| crystal | space group | theory | result |
|---|---|---|---|
| CaCl₆NaV | No. 163 | ML-r²SCAN+U+rVV10 shifted to the HSE06 gap | predicted excess of the optical onset over the energy gap 0.11 eV |
| Hg2TiO6 | P42/mnm | ML-HSE | predicted minimum direct band gap 1.6 eV |
| Cu₁₁Na₄O₂₂S₃V₄ | No. 2 | ML-r²SCANh | magnetization M 0.00 μB per atom |
| BSbZr₄ | No. 109 | ML-r²SCAN | density of states at the Fermi energy including spin-orbit interaction 0.51 per eV per atom |